{"compound": "amorphous Hf62La22Si16 oxynitride with 60% N", "method": "ML-r2SCAN with HSE06's shift", "remark": "a learned potential made the glass; this method failed a lab check", "estimated Tauc gap energy E_T [eV]": 3.26}
{"compound": "amorphous 90HfO2-10TeO2 (mol%)", "method": "ML-r2SCAN with HSE06's shift", "remark": "a learned potential made the glass; this method failed a lab check", "estimated Tauc gap energy E_T [eV]": 4.60}
{"compound": "a-Si0.74La0.26O1.247N0.416", "method": "ML-r2SCAN with HSE06's shift", "remark": "a learned potential made the glass; this method failed a lab check", "estimated Tauc gap energy E_T [eV]": 5.14}
{"compound": "amorphous Sn64Zn20Al9W7 oxide", "method": "ML-r2SCAN with HSE06's shift", "remark": "a learned potential made the glass; this method failed a lab check", "estimated Tauc gap energy E_T [eV]": 2.83}
{"compound": "a-Ti0.78Al0.17B0.05O0.774N0.744", "method": "ML-r2SCAN with HSE06's shift", "remark": "a learned potential made the glass; this method failed a lab check", "estimated Tauc gap energy E_T [eV]": 3.01}
{"compound": "a-Ta14Se45Te41", "method": "ML-r2SCAN with HSE06's shift", "remark": "a learned potential made the glass; this method failed a lab check", "estimated Tauc gap energy E_T [eV]": 0.93}
{"compound": "amorphous Mg59As10S31", "method": "ML-r2SCAN with HSE06's shift", "remark": "a learned potential made the glass; this method failed a lab check", "estimated Tauc gap energy E_T [eV]": 2.50}
{"compound": "amorphous Si64Ba21Al15 oxynitride with 52% N", "method": "ML-r2SCAN with HSE06's shift", "remark": "a learned potential made the glass; this method failed a lab check", "estimated Tauc gap energy E_T [eV]": 4.55}
{"compound": "amorphous 45HfO2-31SiO2-24ZrO2 (mol%)", "method": "ML-r2SCAN with HSE06's shift", "remark": "a learned potential made the glass; this method failed a lab check", "estimated Tauc gap energy E_T [eV]": 5.53}
{"compound": "amorphous 34.2Sc2O3-60.4SiO2-5.4CaO (mol%)", "method": "ML-r2SCAN with HSE06's shift", "remark": "a learned potential made the glass; this method failed a lab check", "estimated Tauc gap energy E_T [eV]": 5.92}
{"compound": "amorphous 81TiO2-16.7Nb2O5-2.4Bi2O3 (mol%)", "method": "ML-r2SCAN with HSE06's shift", "remark": "a learned potential made the glass; this method failed a lab check", "estimated Tauc gap energy E_T [eV]": 3.98}
{"compound": "amorphous Cu32Si31Ge23Ta14 oxide", "method": "ML-r2SCAN with HSE06's shift", "remark": "a learned potential made the glass; this method failed a lab check", "estimated Tauc gap energy E_T [eV]": 4.59}
{"compound": "amorphous 95.8ZrO2-4.2Ta2O5 (mol%)", "method": "ML-r2SCAN with HSE06's shift", "remark": "a learned potential made the glass; this method failed a lab check", "estimated Tauc gap energy E_T [eV]": 4.96}
{"compound": "a-Si0.86La0.14O0.594N0.891", "method": "ML-r2SCAN with HSE06's shift", "remark": "a learned potential made the glass; this method failed a lab check", "estimated Tauc gap energy E_T [eV]": 4.71}
{"compound": "amorphous 57.1ZrO2-17.1La2O3-13.6B2O3-12.1Nb2O5 (mol%)", "method": "ML-r2SCAN with HSE06's shift", "remark": "a learned potential made the glass; this method failed a lab check", "estimated Tauc gap energy E_T [eV]": 4.65}
{"compound": "a-Ge21Si10Se35Te34", "method": "ML-r2SCAN with HSE06's shift", "remark": "a learned potential made the glass; this method failed a lab check", "estimated Tauc gap energy E_T [eV]": 0.94}